Estimated by a model fitted to DFT

C-type scandium oxide, complex of tellurium substituting for oxygen and a vacancy on the scandium sublattice (Te_O–V_Sc) by surrogate HSE (remark: shallow levels aren't counted) -> trap level Et − Ev (3+/2+) 1.48 eV
bixbyite indium oxide, complex of a carbon interstitial defect and a vanadium interstitial defect by estimated HSE -> association energy for (C_i-vanadium_i)^{×} from C_i^{×} + vanadium_i^{•} + e⁻ (isolated defects minus complex) 1.59 eV
cassiterite (tin dioxide), complex of zinc substituting for tin and a fluorine interstitial defect (Zn_Sn–F_i) by ML-predicted HSE -> association energy for neutral pair from neutral constituents (isolated defects minus complex) 0.91 eV
BN [F-43m], In on B's site next to Ti on B's site by ML-predicted HSE (remark: shallow levels aren't counted) -> trap depth Ec − Et (+/0) 2.02 eV
zincblende indium phosphide, complex of gallium substituting for phosphorus and magnesium substituting for indium (Ga_P–Mg_In) by ML-HSE (remark: shallow levels aren't counted) -> trap level Et − Ev (3+/+) 0.39 eV
4H-silicon carbide [P6_3mc, No. 186], complex of magnesium substituting for silicon and palladium substituting for carbon (Mg_Si–Pd_C) by ML-HSE -> association energy for EF at midgap (isolated defects minus complex) 1.95 eV
monoclinic ZrO2 [P21/c], interstitial K next to interstitial Ni by ML-estimated HSE -> association energy for Fermi level at the host's own trapped hole's level (isolated defects minus complex) -0.44 eV
rutile germanium dioxide, arsenic diffusing interstitially, q = +1 by ML-predicted r²SCAN -> migration barrier 0.77 eV
HfO2 [Pca21], Be on Hf's site next to Re on Hf's site by ML-HSE -> association energy for neutral pair from neutral constituents (isolated defects minus complex) 4.97 eV
diamond cubic silicon [Fd-3m, No. 227], complex of a substitutional arsenic dopant and a chromium interstitial defect (As_Si–Cr_i) by ML-predicted HSE -> association energy for (As_Si-Cr_i)^{•} from As_Si^{•} + Cr_i^{×} (isolated defects minus complex) 0.11 eV
wurtzite zinc oxide [P6_3mc, No. 186], complex of copper substituting for zinc and tantalum substituting for zinc (Cu_Zn–Ta_Zn) by ML-predicted HSE -> association energy for (Cu_Zn-Ta_Zn)^{•••} from Cu_Zn^{×} + Ta_Zn^{•••} (isolated defects minus complex) 0.16 eV
HfSiO4 [I41/amd], As on O's site next to Ga on Hf's site by estimated HSE (remark: shallow levels aren't counted) -> trap level Et − Ev (4+/2+) 1.42 eV